Values estimated by a neural network for possibly hypothetical materials.

tetragonal Rh2MnTi4 [I4/mcm] by ML-DFT (r2SCAN) → ωp 2.58 eV
monoclinic V2Y2B3 [C2/m], V–Y exchange defect, charge: 0 by ML-DFT (r2SCAN) → formation energy of a close antisite pair 3.01 eV
amorphous As–Te–Se–S (22 at.% As, 34 at.% Te, 26 at.% Se and 18 at.% S) by ML-r²SCAN+rVV10 (remark: a learned potential made the glass) → formation energy 0.04 eV/atom
BaRhF5 [P212121], (001) surface by ML-DFT (r2SCAN) → ionization energy 5.65 eV
tetragonal Sn2Ti2SbS [P4/nmm] by ML-DFT (r2SCAN) → modulus of elasticity in shear 53 GPa
monolayer WSe2 on CoSi2(110) by ML-r²SCAN+rVV10 with HSE06 band edges (remark: this method failed a lab check) → electron Schottky barrier 0.86 eV
Ga0.5Al0.5As–Ga0.8125In0.1875As heterointerface on a (001) GaAs substrate by ML-HSE06 + SOC (remark: this method failed a lab check) → VBM of Al0.5Ga0.5As relative to In0.1875Ga0.8125As -0.37 eV
(0001)-oriented trigonal VTi3Ge2N2 surface [P3m1] by ML-DFT (r2SCAN) → specific surface energy 2.18 J/m^2
C20H20F6O4PSe8 [P-1] by ML-r²SCAN+rVV10 → ωp 0.83 eV
orthorhombic CuAlO3 [Cmcm], temp. 300 K by ML-r²SCAN+U → isotopically pure lattice thermal conductivity 24.0 W/m·K
amorphous Ca59Ti31B5La5 by ML-DFT (r2SCAN) (remark: a learned potential made the glass; the modulus is about 15% above a fully relaxed glass's) → Young modulus 23.2 GPa
amorphous Sb27S59Se14 by ML-r²SCAN+rVV10 (remark: a learned potential made the glass) → density 3.80 g/cm^3